Properties predicted by machine learning (not calculations).

Calculations on I4/mcm W2B(101)/I-42d CaGeN2(101) with ML-r²SCAN+rVV10 with HSE06 band edges (remark: this method failed a lab check) yield an electron injection barrier of 1.70 eV.
Calculations on P63/mmc Tc(0001) on P42/nmc Zn3P2(100), fit 2 with ML-r²SCAN+rVV10 with HSE06 band edges (remark: this method failed a lab check) yield an electron injection barrier of 0.71 eV.
Calculations on Pnma Co2Si(100)/Fm-3m MgO(100) with ML-r²SCAN+rVV10 with HSE06 band edges (remark: this method failed a lab check) yield an electron injection barrier of 3.07 eV.
With ML-r²SCAN+rVV10 with HSE06 band edges, we obtain for P6_3/mmc Sr(0001)/P6_3/mmc SrAgP(0001) (remark: this method failed a lab check) an electron injection barrier of 0.75 eV.
Calculations on P4/mmm CuAu(001)/I-42m Cu2CdSnTe4(001) with ML-r²SCAN+rVV10 with HSE06 band edges (remark: this method failed a lab check) yield an electron injection barrier of 0.17 eV.
With ML-r²SCAN+rVV10 with HSE06 band edges, we obtain for I4/mmm In(110)/C2/m BiS2(10-1) (remark: this method failed a lab check) an electron injection barrier of 0.38 eV.
Calculations on Fm-3m Co2MnSi(110)/P4_2/nmc ZrO2(101) with ML-r²SCAN+rVV10 with HSE06 band edges (remark: this method failed a lab check) yield an electron injection barrier of 1.90 eV.
Calculations on R-3m PdCoO2(0001) on Fm-3m MgO(100) with ML-r²SCAN+rVV10 with HSE06 band edges (remark: this method failed a lab check) yield an electron injection barrier of 2.96 eV.
Calculations on Pm-3m FeRh(100)/P6_3/mmc BN(0001) with ML-r²SCAN+rVV10 with HSE06 band edges (remark: this method failed a lab check) yield an electron injection barrier of 2.15 eV.
With ML-r²SCAN+rVV10 with HSE06 band edges, we obtain for Fm-3m NbN(100)/P4_2/mnm Bi2MgO6(101), fit 2 (remark: this method failed a lab check) an electron injection barrier of -0.91 eV.
Calculations on Fm-3m Pt(111) on I4/mmm Ca4As2O(001) with ML-r²SCAN+rVV10 with HSE06 band edges (remark: this method failed a lab check) yield an electron injection barrier of 0.69 eV.
With ML-r²SCAN+rVV10 with HSE06 band edges, we obtain for P6_3/mmc MnAs(10-10)/Fm-3m SnF3(100) (remark: this method failed a lab check) an electron injection barrier of 1.07 eV.
With ML-r²SCAN+rVV10 with HSE06 band edges, we obtain for Cmcm CrB(010) on R-3m RbLuS2(10-14) (remark: this method failed a lab check) an electron injection barrier of 0.81 eV.
Calculations on P6_3/mmc Ru(0001)/Fm-3m LaP(100) with ML-r²SCAN+rVV10 with HSE06 band edges (remark: this method failed a lab check) yield an electron injection barrier of -0.50 eV.
Calculations on Pnma HfSi(110)/Pnma YScO3(100) with ML-r²SCAN+rVV10 with HSE06 band edges (remark: this method failed a lab check) yield an electron injection barrier of 2.32 eV.
With ML-r²SCAN+rVV10 with HSE06 band edges, we obtain for P6_3/mmc Co(0001)/Pnma LaYO3(001), fit 3 (remark: this method failed a lab check) an electron injection barrier of 2.83 eV.
With ML-r²SCAN+rVV10 with HSE06 band edges, we obtain for P2_1/m MoTe2(001)/P-1 HfZrO4(001) [baddeleyite (001)] (remark: this method failed a lab check) an electron injection barrier of 2.29 eV.
Calculations on P6_3/mmc Hf(0001)/I4/mmm Ba2HfS4(110), fit 2 with ML-r²SCAN+rVV10 with HSE06 band edges (remark: this method failed a lab check) yield an electron injection barrier of -0.66 eV.
Calculations on Fm-3m Ac(111)/Fm-3m HfO2(111) with ML-r²SCAN+rVV10 with HSE06 band edges (remark: this method failed a lab check) yield an electron injection barrier of 0.82 eV.
With ML-r²SCAN+rVV10 with HSE06 band edges, we obtain for I4_1/amd YSi2(101)/I-42m Cu2CdGeSe4(103) (remark: this method failed a lab check) an electron injection barrier of 0.17 eV.
Calculations on C2/m NbAs2(001)/Fm-3m MgO(100) with ML-r²SCAN+rVV10 with HSE06 band edges (remark: this method failed a lab check) yield an electron injection barrier of 2.64 eV.
With ML-r²SCAN+rVV10 with HSE06 band edges, we obtain for Fm-3m NbN(100)/C2/m In2Ge2O7(010) (remark: this method failed a lab check) an electron injection barrier of 0.03 eV.
With ML-r²SCAN+rVV10 with HSE06 band edges, we obtain for P63/mcm Nb5N6(0001) on R-3m KPrO2(10-14) (remark: this method failed a lab check; 4f levels left out) an electron injection barrier of 0.92 eV.
With ML-r²SCAN+rVV10 with HSE06 band edges, we obtain for Fm-3m Al(111)/Imma Zn2SnO4(001) [spinel (100)] (remark: this method failed a lab check) an electron injection barrier of -0.09 eV.
Calculations on P6_3/mmc Ti(10-11)/Fm-3m CdO(100), fit 2 with ML-r²SCAN+rVV10 with HSE06 band edges (remark: this method failed a lab check) yield an electron injection barrier of -1.07 eV.
Calculations on Pm-3m RuAl(100)/Pcca BiGaO3(010) with ML-r²SCAN+rVV10 with HSE06 band edges (remark: this method failed a lab check) yield an electron injection barrier of 0.63 eV.
With ML-r²SCAN+rVV10 with HSE06 band edges, we obtain for P6_3/mmc Cd(0001)/Fm-3m Li2Te(110), fit 2 (remark: this method failed a lab check) an electron injection barrier of 1.26 eV.
With ML-r²SCAN+rVV10 with HSE06 band edges, we obtain for Fm-3m ZrB12(110)/Cmcm Ca3VN3(010) (remark: this method failed a lab check) an electron injection barrier of 0.60 eV.
Calculations on Fd-3m YNi2(111)/P6_3mc ZnS(0001)A [4H polytype] with ML-r²SCAN+rVV10 with HSE06 band edges (remark: this method failed a lab check) yield an electron injection barrier of 1.24 eV.
Calculations on Cmcm CaAg(010)/R-3 Zn2SiO4(11-20) with ML-r²SCAN+rVV10 with HSE06 band edges (remark: this method failed a lab check) yield an electron injection barrier of 0.96 eV.
Calculations on P6/mmm LaZn5(11-21)/R-3m KSmS2(10-14), fit 2 with ML-r²SCAN+rVV10 with HSE06 band edges (remark: this method failed a lab check; 4f levels left out) yield an electron injection barrier of 0.57 eV.
With ML-r²SCAN+rVV10 with HSE06 band edges, we obtain for P6_3/mmc NbSe2(0001)/P4/nbm BaAl2Te4(100), fit 2 (remark: this method failed a lab check) an electron injection barrier of 1.64 eV.